Rough figures, taken from calculations and perturbed at random

approximate r2SCAN predicts that Cr interstitial [+3] in La2O3 in P-3m1 (hexagonal, unpaired electrons: 3) (remark: The lowest form's or the saddle's largest moves, in the smaller cell and then in HSE06, add up to over 0.8 Å, so HSE06's value is less sure) has an energy barrier for diffusion (excluding formation) (within the (0 0 1) plane) of 1.25 eV. approximate r2SCAN predicts that vacancy-mediated Sc diffusion in Ga2O3 in C2/m (β-phase, on Ga's site, paired with a vacancy of Ga, charge -3) (remark: r2SCAN's barrier changed by -0.47 eV from the smaller supercell to the larger, so it may not be converged in the cell's size) has a kinetic barrier to long-range diffusion (along [0 1 0]) of 1.46 eV. approximate r2SCAN gives interstitial Sn, q = +2 in bulk hexagonal BN a diffusion barrier (within the (0 0 1) plane) of 0.18 eV. approximate HSE06 gives Co migration by the interstitial mechanism in GaP in F-43m (zinc-blende, charge +1, unpaired electrons: 2) an energy barrier for diffusion (excluding formation) (in all three dimensions) of 1.01 eV. approximate r2SCAN predicts that Sn_int in charge state +2 in ZnO in P63mc (wurtzite) has a diffusion barrier (within the (0 0 1) plane) of 1.25 eV. approximate r2SCAN gives N(i) [-3] in α-Al2O3 a rate-limiting migration barrier (in all three dimensions) of 2.63 eV. approximate r2SCAN predicts that Mo atom at an interstitial site with charge +2 in GeO2 (α-quartz, unpaired electrons: 2) has a kinetic barrier to long-range diffusion (along [0 0 1]) of 0.75 eV. approximate r2SCAN gives migration of interstitial Cr in SiC in P63mc (4H, charge 0) (remark: At the highest saddle the closed shell isn't the lowest electronic state; If the spin changes on the way, to 2 unpaired electrons, the barrier in r2SCAN in the smaller cell could be as low as 3.01 eV; If the spin changes on the way, to 4 unpaired electrons, the barrier in r2SCAN could be as low as 2.60 eV; If the spin changes on the way, to 4 unpaired electrons, the barrier in HSE06 could be as low as 2.50 eV) a diffusion barrier (within the (0 0 1) plane) of 3.37 eV.